Estimates from a network trained on simulations for known or invented materials (not first-principles results).

With ML-r²SCAN, we obtain for CaAg2Ga (R-3m) an estimated bandgap energy of 0.00 eV.
With ML-r²SCAN, we obtain for Mg45Ti4Cu3Pd12 (P4mm) an electron-phonon resistivity at 300 K of 26.9 μΩ·cm.
With ML-r²SCAN, we obtain for TlNO2 (P3_121) (remark: without LO-TO splitting) a top zone-centre optical mode of 1353 cm^-1.
With ML-r2SCAN+U, we obtain for ZnCoF5 (C2/c) a ΔEf of -2.30 eV per atom.
With ML-r2SCAN+rVV10, we obtain for the (010) surface of K2Sc2SnS6 (C2/m) an ionization potential of 5.40 eV.
With ML-r2SCAN+rVV10 with HSE06 band edges, we obtain for a Li2O(111)/Rb2O(100) stack a valence band offset Ev(Li2O) − Ev(Rb2O) of -2.55 eV.
Calculations on K2BeI4 (I-42m) with ML-r2SCAN+rVV10 yield a direction-averaged phonon thermal conductivity of the isotopically pure crystal at 300 K from the Boltzmann transport equation with r2SCAN of 0.38 W m-1 K-1.
Calculations on the (11-22) face of CuAuSe2 (P3m1) with ML-r2SCAN+D4 yield a surface energy γ of 0.34 J/m2.
With ML-r²SCAN, we obtain for the InMg/a-Al2O3 interface, with 4.5 O/nm² at the interface (remark: a learned potential made the glass) an unrelaxed Wad of 2.96 J/m2.
With ML-r²SCAN, we obtain for a dilute Pt dopant in Zr (P6/mmm) an E_sol relative to the pure solute element of -1.36 eV.
Calculations on C15H13Br3N2O3 (P-1) with ML-r2SCAN+rVV10 yield an electron band mass of 7.6 m_e.
With ML-r2SCAN+rVV10, we obtain for Tl3Au3Sb2 (R-3m) an estimated bandgap energy of 0.00 eV.
Calculations on a Ti(11-20) contact to 1L-PtSe2 with ML-r2SCAN+rVV10 with HSE06 band edges (remark: this method failed a lab check) yield a ΦBn of 1.78 eV.
Calculations on (Bi2O3)0.282(ZrO2)0.487(SrO)0.231 glass with ML-r2SCAN with HSE06's shift (remark: a learned potential made the glass; this method failed a lab check) yield an estimated E_Tauc of 3.53 eV.
With ML-r2SCAN+rVV10 with HSE06 band edges, we obtain for a Ta2B(001)/cubic CsPbBr3(100) stack (remark: this method failed a lab check) a ΦBn of 0.56 eV.
With ML-HSE06, we obtain for Sr4Li4Bi4Sb3 (Pc) an estimated bandgap energy of 0.00 eV.
With ML-RPBE, we obtain for the (211) face of NiCuSi2 (I4/mmm) an E_ads(H) from RPBE of -0.24 eV.
With ML-r²SCAN, we obtain for TaVRe2W2 (C2/m) an estimated bandgap energy of 0.00 eV.
With ML-r2SCAN+U, we obtain for Ba2NiIrO6 (Fm-3m) (at a temperature of 300 K) a kL (no isotope scattering) of 6.9 W m-1 K-1.
Calculations on (SiO2)0.62(SrO)0.38 glass with ML-HSE06 (remark: a learned potential made the glass) yield an estimated gap with tail states of 5.38 eV.
Calculations on a neutral missing O atom in CaYGa3O7 (Cmm2) (O-rich limit) with ML-r2SCAN+U yield a ΔEf of 4.12 eV.
Calculations on La0.5Bi0.5Al0.75Sc0.25O3/NaSbO3, strained to KTaO3 (001) with an ML model of a dielectric-dependent hybrid with spin–orbit coupling (remark: this method failed a lab check) yield a valence band offset Ev(La0.5Bi0.5Al0.75Sc0.25O3) − Ev(NaSbO3) of 0.88 eV.
Calculations on ZnPdPtBi2 (P2_1/m) with ML-r2SCAN+rVV10 yield an unscreened plasma frequency of 4.49 eV.
Calculations on Nb12NiRh (Cmmm) with ML-r²SCAN yield an estimated bandgap energy of 0.00 eV.
With ML-r2SCAN+rVV10, we obtain for W16Te27S57 glass (at.%) (remark: a learned potential made the glass) a per-atom formation energy of -0.19 eV per atom.
With ML-r2SCAN with hybrid band edges, we obtain for an a-Ga0.6Sm0.4O1.5 gate dielectric on GaN (remark: a learned potential made the glass; this method failed a lab check; 4f levels left out) a ΔEc (Ga0.6Sm0.4O1.5 relative to GaN) of 0.88 eV.
Calculations on the (10-12) face of Ca5Sb3H (P6_3/mcm) with ML-r2SCAN+rVV10 yield an ionization potential of 3.49 eV.
With ML-r²SCAN, we obtain for Ir5In4 (R3m) an estimated bandgap energy of 0.00 eV.
With ML-r²SCAN, we obtain for Ca6Ni3PtC2S2N (P4/mmm) a ΔEf of -0.95 eV per atom.
With ML-r2SCAN+rVV10, we obtain for ThZn2Sn2 (P4/nmm) an estimated bandgap energy of 0.00 eV.
With ML-RPBE, we obtain for the (10-10) face of GaFe4Co4Cu3 (P-6m2) an E_ads(H) from RPBE of -0.40 eV.
With ML-r2SCAN+rVV10, we obtain for ordered GaSb0.75As0.25 (Pmn2_1) an electron band mass of 0.072 m_e.